1. CoPt [Pmma], neutral Pt vacancy, Pt-rich chemical potentials: ML-r²SCAN ΔE_f 1.80 eV
2. HfRu3C [Pm-3m], neutral Ru vacancy, Ru-rich chemical potentials: ML-r²SCAN ΔE_f 1.79 eV
3. PaAsO5 [C2/c], neutral O vacancy, O-rich chemical potentials: ML-r²SCAN ΔE_f 2.30 eV
4. GePdRuS4O2 [P63mc], neutral Ge vacancy, Ge-rich chemical potentials: ML-r²SCAN ΔE_f 3.84 eV
5. KCoGa5 [Cmcm], neutral Co vacancy, Co-rich chemical potentials: ML-r²SCAN ΔE_f 0.98 eV
6. Hf3Pt3Ti2Sb [Pm], neutral Ti vacancy, Ti-rich chemical potentials: ML-r²SCAN ΔE_f 2.28 eV
7. Ca2Au2Y [P4/mbm], neutral Ca vacancy, Ca-rich: ML-r²SCAN ΔE_f 1.87 eV
8. CmHf6N9 [R-3], neutral Se vacancy, Se-rich chemical potentials: ML-r²SCAN ΔE_f 3.52 eV